Values estimated by a neural network for possibly hypothetical materials (not first-principles results).

## SrP2O6 (P21/c), neutral O vacancy, O-rich
ML-r2SCAN results
ΔEf: 3.98 eV

## Au2Cs2P2S6 (C2/m), Va_{Cs}^0, Cs-rich
ML-r2SCAN+rVV10 results
ΔEf: 4.42 eV

## In4CdAs4S (R3m), Va_{S}^0, S-rich
ML-r2SCAN+rVV10 results
ΔEf: 2.95 eV

## Ga5Rh6Sn (Cmmm), Va_{Sn}^0, Sn-rich
ML-r2SCAN results
ΔEf: 0.23 eV

## PbCdPt2O7 (Imma), neutral O vacancy, O-rich
ML-r2SCAN results
ΔEf: 1.78 eV

## Ta3Ba4AsO14 (P2/m), Va_{O}^0, O-rich
ML-r2SCAN results
ΔEf: 2.36 eV

## body-centered cubic elemental gallium (Im-3m), Va_{Ga}^0, Ga-rich
ML-r2SCAN results
ΔEf: 0.03 eV

## V2GeN (P6_3/mmc), Va_{Ge}^0, Ge-rich
ML-r2SCAN results
ΔEf: 1.02 eV

## NaGaGe2O6 (C2/c), neutral O vacancy, O-rich
ML-r2SCAN results
ΔEf: 3.54 eV

## V3Al2Nb6Y4C3 (P-4m2), Va_{C}^0, C-rich
ML-r2SCAN results
ΔEf: 2.43 eV

## Ba4P2O (R3), Va_{Ba}^0, Ba-rich
ML-r2SCAN results
ΔEf: 3.44 eV

## Ti3Mn4MoO13 (C2/c), neutral O vacancy, O-rich
ML-r2SCAN results
ΔEf: 4.13 eV